1. amorphous Si55Ti45 oxynitride with 22% N: ML-r2SCAN (remark: a learned potential made the glass) formation energy -2.5 eV per atom
2. amorphous Si91Al9 oxynitride with 10% N: ML-r2SCAN (remark: a learned potential made the glass) formation energy -2.7 eV per atom
3. a-Ga13Sb12Se75: ML-r²SCAN+D3 (remark: a learned potential made the glass) formation energy -0.2 eV per atom
4. amorphous La56As44 oxynitride with 32% N: ML-r2SCAN (remark: a learned potential made the glass) formation energy -2.3 eV per atom